Estimated by a model fitted to DFT

Within ML-r2SCAN+rVV10, tetragonal CoSn₂(110) deposited on α-V₃S(110) is found to have a work of separation of 2.27 J/m^2.